# Properties predicted by machine learning for real and hypothetical materials (not calculations)

(102)-oriented SnCd2GeP4 surface (I-4, No. 82) by ML-r2SCAN+rVV10 => surface energy γ 0.85 J/m^2
Hf(10-10) contact to ML PdSe2 by ML-r2SCAN+rVV10 with HSE06 band edges (remark: this method failed a lab check) => electron Schottky barrier 1.30 eV
In2AuCuS4 (Fmm2, No. 42), Co(Cu) defect, at the defect's most favorable μ limit by ML-r2SCAN with HSE06 band edges (remark: further charges may be stable) => defect formation energy at mid-gap 0.28 eV
Tc2CuAl6Ca3 (Fmm2, No. 42), interstitial Al diffusion, path: the easiest by ML-r2SCAN on a learned potential's paths => E_m 0.64 eV
Hf/Si-doped In2O3 glass (11 cation % Hf and 6 cation % Si) by ML-DFT-r2SCAN (remark: a learned potential made the glass) => static dielectric constant ε_0 16.1
SrBi2F8 (C2/m) by ML-DFT-HSE06 => ε_inf 2.91
amorphous Sn52Mg23Si16Se9 oxide by ML-r2SCAN+rVV10 (remark: a learned potential made the glass) => formation energy E_f -2.15 eV atom⁻¹
film of Mg on a-Al2O3 by ML-DFT-r2SCAN (remark: a learned potential made the glass; this method failed a lab check) => effective work function 3.38 eV
Ta2Si/AlGaAs2(001) contact by ML-r2SCAN with HSE06 band edges (remark: this method failed a lab check) => electron Schottky barrier 0.85 eV
Hf/Zr-doped La2O3 glass (10 cation % Hf and 10 cation % Zr) by ML-r2SCAN+rVV10 (remark: a learned potential made the glass) => volumetric mass density 6.47 g/cm3
amorphous Hf62H38 oxynitride with 28% N by ML-r2SCAN with HSE06's shift (remark: a learned potential made the glass; this method failed a lab check) => predicted optical band gap E_g from the Tauc plot 3.86 eV
Si0.198C0.802:H glass (9 at.% H, mass density 1.800 g cm⁻³) by ML-r2SCAN+rVV10 (remark: a learned potential made the glass) => E 118 GPa